Task: estimate the ML-r²SCAN+U result for BiCoPdO6 [P-31c].
Answer: interband ε2 (5 eV) 5.89

Q: What does ML-DFT (r2SCAN) give for rhombohedral indium hafnium zirconium nitride (InHfZr$_{2}$N$_{4}$) [R3m]?
A: The interband ε2 (5 eV) is 6.18.

Q: What does ML-DFT (r2SCAN) give for monoclinic Co$_{3}$In$_{4}$ZnTi$_{6}$Zr$_{2}$ [Cm]?
A: The interband ε2 (5 eV) is 8.7.

Task: estimate the ML-DFT (r2SCAN) result for tetragonal Co$_{3}$Ti$_{2}$Se$_{5}$S$_{2}$ [P4$_{1}$].
Answer: interband ε2 (5 eV) 6.69

Task: estimate the ML-DFT (r2SCAN) result for tetragonal Sr-Rh-Hg compound Sr$_{2}$RhHg$_{5}$ [I4mm].
Answer: interband ε2 (5 eV) 4.18

Task: estimate the ML-DFT (r2SCAN) result for hexagonal TbCo3B2 [P6/mmm, no. 191].
Answer: interband ε2 (5 eV) 8.25

Q: What does ML-DFT (r2SCAN) give for monoclinic Ag-Sn-Al compound Ag$_{4}$Sn$_{2}$Al$_{3}$ [C2/m]?
A: The interband ε2 (5 eV) is 3.41.

Task: estimate the ML-DFT (r2SCAN) result for hexagonal Hf$_{4}$C$_{2}$SeS [P$\bar{6}$m2].
Answer: interband ε2 (5 eV) 9.0